Machine-learning estimates, not calculations

{"formula": "KMgF₃(110) [Pm3̄m] grown on BaSiF₆(112̄0) [R3̄m]", "xc": "estimated r2SCAN+rVV10", "work of separation (WoS) [J m⁻²]": 0.5}
{"formula": "Ta(100) [Im3̄m] grown on Lu₂Si₂O₇(110) [C2/m]", "xc": "estimated r2SCAN+rVV10", "remark": "this method failed a lab check: work of separation", "work of separation (WoS) [J m⁻²]": 1.8}
{"formula": "SnF₄(001) [I4/mmm] grown on AgAlS₂(101) [I4̄2d]", "xc": "estimated r2SCAN+rVV10", "work of separation (WoS) [J m⁻²]": 0.3}
{"formula": "PaIr₃(111) [Pm3̄m] grown on SnNb₂O₆(100) [C2/c]", "xc": "estimated r2SCAN+rVV10", "remark": "this method failed a lab check: work of separation", "work of separation (WoS) [J m⁻²]": 2.2}
{"formula": "MoO₂(100) [P2₁/c] grown on TaB(111) [Cmcm]", "xc": "estimated r2SCAN+rVV10", "work of separation (WoS) [J m⁻²]": 2.6}
{"formula": "ScVO₄(101) [I4₁/amd] grown on LaVO₄(010) [P2₁/c]", "xc": "estimated r2SCAN+rVV10", "work of separation (WoS) [J m⁻²]": 1.1}
{"formula": "R-3m PtCoO2(11-20) on Cmc21 Ag2GeS3(100)", "xc": "estimated r2SCAN+rVV10", "remark": "this method failed a lab check: work of separation", "work of separation (WoS) [J m⁻²]": 1.1}
{"formula": "SrMg(100) [Pm3̄m] grown on Ti(101̄1) [P6₃/mmc]", "xc": "estimated r2SCAN+rVV10", "work of separation (WoS) [J m⁻²]": 2.1}
{"formula": "CoGe₂(111) [Cmce] grown on MnSb(101̄0) [P6₃/mmc]", "xc": "estimated r2SCAN+rVV10", "work of separation (WoS) [J m⁻²]": 1.7}
{"formula": "ScAl₃(110) [Pm3̄m] grown on LiPd(101̄0) [P6̄m2]", "xc": "estimated r2SCAN+rVV10", "work of separation (WoS) [J m⁻²]": 3.7}
{"formula": "P4/mbm V3B2(110) on P63/mmc TaS2(0001)", "xc": "estimated r2SCAN+rVV10", "work of separation (WoS) [J m⁻²]": 3.2}
{"formula": "I41/amd YPO4(100) on P42/mnm NiF2(110)", "xc": "estimated r2SCAN+rVV10", "work of separation (WoS) [J m⁻²]": 0.7}
{"formula": "TbTe(100) [Fm3̄m] grown on B₆As(0001) [R3̄m]", "xc": "estimated r2SCAN+rVV10", "remark": "this method failed a lab check: work of separation", "work of separation (WoS) [J m⁻²]": 1.7}
{"formula": "W(100) [Pm3̄n] grown on HfB₁₂(100) [Fm3̄m]", "xc": "estimated r2SCAN+rVV10", "work of separation (WoS) [J m⁻²]": 7.3}
{"formula": "PtSn₂(110) [Fm3̄m] grown on IrO₂(100) [P4₂/mnm]", "xc": "estimated r2SCAN+rVV10", "work of separation (WoS) [J m⁻²]": 2}
{"formula": "HfGe₂(010) [Cmcm] grown on ZnGeP₂(100) [I4̄2d]", "xc": "estimated r2SCAN+rVV10", "remark": "this method failed a lab check: work of separation", "work of separation (WoS) [J m⁻²]": 2.1}